Estimated by a model fitted to DFT

beta-gallium(III) oxide, complex formed by a Cl-for-O substitution and a Li-for-Ga substitution by surrogate HSE06 → binding energy of the complex (positive if bound) for neutral pair from neutral constituents 4.23 eV
rutile stannic oxide [P4_2/mnm, #136], complex formed by a Zn-for-Sn substitution and an interstitial Mn atom by ML-HSE06 → binding energy of the complex (positive if bound) for Fermi energy at the conduction band edge 1.93 eV
4H-silicon carbide, complex formed by an interstitial H atom and an interstitial Ni atom by surrogate HSE06 → binding energy of the complex (positive if bound) for (H_i-Ni_i)′ from H_i′ + Ni_i^{×} 0.58 eV
2H-tungsten diselenide, complex formed by a Be-for-W substitution and a C-for-Se substitution by estimated HSE06 (remark: shallow levels aren't counted) → (0/-) acceptor level above the valence band 0.56 eV
m-hafnia, complex formed by a Sn-for-Hf substitution and interstitial Hf by surrogate HSE06 → binding energy of the complex (positive if bound) for (Sn_Hf-Hf_i)′′ from Sn_Hf′′ + Hf_i^{×} 1.28 eV
zinc-blende gallium(III) arsenide [F-43m, #216], complex formed by an Y-for-Ga substitution and an interstitial C atom by ML-predicted HSE06 (remark: shallow levels aren't counted) → (0/-) acceptor level below the conduction band 0.25 eV
alpha-quartz silicon dioxide, complex formed by a S-for-O substitution and a Te-for-O substitution by surrogate HSE06 → binding energy of the complex (positive if bound) for (S_O-Te_O)^{×} from S_O^{×} + Te_O^{×} 0.39 eV
2H-aluminum nitride, complex formed by a Li-for-Al substitution and a Te-for-N substitution by ML-HSE06 → binding energy of the complex (positive if bound) for neutral pair from neutral constituents 6.93 eV
monoclinic ZrO2 [P21/c], Ta on Zr's site next to Te on O's site by surrogate HSE06 (remark: shallow levels aren't counted) → (7+/5+) transition level above the valence band 0.53 eV
2H-molybdenum disulphide [P6_3/mmc, #194], complex formed by a Mg-for-Mo substitution and a Se-for-S substitution by estimated HSE06 → binding energy of the complex (positive if bound) for Fermi energy at mid-gap 0.06 eV
cuprite (copper(I) oxide), complex formed by a K-for-Cu substitution and a N-for-O substitution by ML-estimated HSE06 → binding energy of the complex (positive if bound) for neutral pair from neutral constituents 0.05 eV
zincite (zinc(II) oxide), complex formed by a Be-for-Zn substitution and an interstitial Cu atom by surrogate HSE06 → binding energy of the complex (positive if bound) for Fermi energy at mid-gap 0.4 eV
theta-aluminum oxide, complex formed by a C-for-O substitution and a Fe-for-Al substitution by estimated HSE06 → binding energy of the complex (positive if bound) for (C_O-Fe_Al)^{••••} from C_O^{••••} + Fe_Al^{×} 1.1 eV
wurtzite gallium(III) nitride, complex formed by a Ga-on-N antisite defect and a W-for-Ga substitution by ML-predicted HSE06 (remark: shallow levels aren't counted) → (3+/2+) triple donor level above the valence band 0.89 eV
GeO2 [P42/mnm], Mn migration by the interstitial mechanism, rutile, charge +3 by estimated HSE06 → migration barrier 0.85 eV
wurtzite BeO [P63mc], Mg on Be's site next to interstitial H by ML-HSE06 → binding energy of the complex (positive if bound) for neutral pair from neutral constituents 0.27 eV